crystal; symmetry; system; functional; remark; result
CsRbNi9In11; R3m; -; ML-r2SCAN meta-GGA; -; ρ(300 K) 25.7 micro-ohm cm
Ca₂LaSbO₆; R3; -; ML-r2SCAN meta-GGA; -; bulk elastic modulus 120 GPa
Ge5SiSb2; I4/mcm; (101) surface; ML-r2SCAN+rVV10; -; vacuum work function 4.59 eV
Sr3BN3; P63/m; -; ML-HSE06 hybrid DFT; -; estimated VBM–CBM gap 1.64 eV
Mg₂HfRh₂Ag; P4/mmm; -; ML-r2SCAN meta-GGA; -; ρ(300 K) 10.4 micro-ohm cm
CaPtSn₃; I4mm; -; ML-r2SCAN meta-GGA; -; ρ(300 K) 29.1 micro-ohm cm
BaTiO₃/SrHfO₃ (substrate: NaTa₀.₂₅Sb₀.₇₅O₃(001)); -; -; an ML model of a dielectric-dependent hybrid+SOC; this method failed a lab check; CBM of the second layer relative to the first layer 2.37 eV
(11-20)-oriented YF₃ surface; R-3c; from the bulk band edges; ML-r2SCAN+U; -; IP 10.59 eV
Mg₀.₈Al₀.₂O₁.₁ on top of GaN; -; -; ML-r2SCAN with hybrid band edges; "a learned potential made the glass; this method failed a lab check"; conduction band offset (CBO, the insulator relative to the semiconductor) 1.25 eV
largely disordered PdTa on top of ZrO₂, with 7 O/nm² at the interface; -; -; ML-r2SCAN meta-GGA; a learned potential made the glass; unrelaxed W_sep 3.28 J/m^2
Sr3Ta4O12F2; P21/c; (001) surface; ML-r2SCAN meta-GGA; -; IP 6.31 eV
ordered Mg₀.₂₅Cd₀.₅Zn₀.₂₅Se; I-4; Ni_{Mg} center; ML-HSE06 hybrid DFT; further charges may be stable; trap level Et − Ev (0/-) 2.01 eV
Rb₃InBr₄; I4/mmm; -; ML-r2SCAN+rVV10; -; estimated VBM–CBM gap 2.84 eV
AgBi(C₂O₄)₂·5H₂O; Fdd2; -; ML-r2SCAN+rVV10; -; effective mass of electrons 8.4 m₀
cubic FeNi₃(100) on a tetragonal TlAlF₄(001) substrate; -; -; ML-r2SCAN+rVV10 with HSE06 band edges; this method failed a lab check; electron Schottky barrier 1.99 eV
chalcopyrite AgAlTe₂; -; -; ML-r2SCAN+rVV10; -; average linear thermal expansion coefficient at 300 K 6.6 10⁻⁶/K